Estimated by a model fitted to DFT

{"compound": "P6422 TaSi2(10-10) on Im-3m K(110)", "method": "surrogate r²SCAN+rVV10", "work of separation [J/m²]": 1.15}
{"compound": "LaGa2(0001) covered by Pb(111)", "method": "surrogate r²SCAN+rVV10", "work of separation [J/m²]": 1.82}
{"compound": "R-3 Pd20Te7(11-20) on P-3m1 NiTe2(0001)", "method": "surrogate r²SCAN+rVV10", "work of separation [J/m²]": 1.34}
{"compound": "Pbcn W2C(010) on P-3m1 Pr2O2Se(0001)", "method": "surrogate r²SCAN+rVV10", "remark": "this method failed a lab check: work of separation", "work of separation [J/m²]": 2.32}
{"compound": "Cmce KO(010) on P4/nmm SrHCl(001)", "method": "surrogate r²SCAN+rVV10", "work of separation [J/m²]": 0.18}
{"compound": "AgCl(100) covered by BaTe2(101)", "method": "surrogate r²SCAN+rVV10", "work of separation [J/m²]": 0.76}
{"compound": "P6/mmm La10Si8O3(10-10) on Fm-3m Rb2S(111)", "method": "surrogate r²SCAN+rVV10", "remark": "this method failed a lab check: work of separation", "work of separation [J/m²]": 0.53}
{"compound": "cubic ZrO2(110) covered by HfO2(010) (Pbca)", "method": "surrogate r²SCAN+rVV10", "work of separation [J/m²]": 2.26}
{"compound": "P4/mmm CuAu(101) on Fm-3m Ac(111)", "method": "surrogate r²SCAN+rVV10", "work of separation [J/m²]": 2.62}
{"compound": "Co2B(101) covered by Ni3B(010)", "method": "surrogate r²SCAN+rVV10", "work of separation [J/m²]": 4.88}
{"compound": "RbI(100) covered by K3Sb(0001)", "method": "surrogate r²SCAN+rVV10", "work of separation [J/m²]": 0.24}
{"compound": "Cu(110) covered by CuS2(110)", "method": "surrogate r²SCAN+rVV10", "work of separation [J/m²]": 2.15}
{"compound": "hexagonal GaN(0001)B covered by WSe2(0001)", "method": "surrogate r²SCAN+rVV10", "work of separation [J/m²]": 0.51}
{"compound": "Fd-3m YNi2(111) on I4/mcm Ta2Si(112)", "method": "surrogate r²SCAN+rVV10", "work of separation [J/m²]": 4.44}
{"compound": "Ta-terminated Ta2N(0001) covered by K(110)", "method": "surrogate r²SCAN+rVV10", "remark": "this method has passed no lab check, and failed one on pairs that react", "work of separation [J/m²]": 1.17}
{"compound": "Pm-3m BaMoO3(111) on Pnma K2SO4(100)", "method": "surrogate r²SCAN+rVV10", "remark": "this method failed a lab check: work of separation", "work of separation [J/m²]": 0.86}
{"compound": "hexagonal La(0001) covered by MgCu2(111)", "method": "surrogate r²SCAN+rVV10", "work of separation [J/m²]": 2.58}
{"compound": "TiAl(001) covered by Nb5Si3(100)", "method": "surrogate r²SCAN+rVV10", "work of separation [J/m²]": 4.12}
{"compound": "I4/m Zr5Te4(110) on I4/mmm La2BiO2(101)", "method": "surrogate r²SCAN+rVV10", "work of separation [J/m²]": 1.01}
{"compound": "Fm-3m TaN(100) on Cmc21 WP2(010)", "method": "surrogate r²SCAN+rVV10", "work of separation [J/m²]": 1.91}
{"compound": "cubic C(110) covered by Ba3SiO5(001)", "method": "surrogate r²SCAN+rVV10", "work of separation [J/m²]": 0.59}
{"compound": "LaPO4(001) covered by Au(111)", "method": "surrogate r²SCAN+rVV10", "remark": "this method failed a lab check: a work of adhesion's change between two substrates", "work of separation [J/m²]": 0.57}
{"compound": "ErAs(100) covered by Ti2N(210)", "method": "surrogate r²SCAN+rVV10", "work of separation [J/m²]": 2.24}
{"compound": "R-3c Al2O3(0001) on P-3m1 MgI2(01-11)", "method": "surrogate r²SCAN+rVV10", "work of separation [J/m²]": 1.11}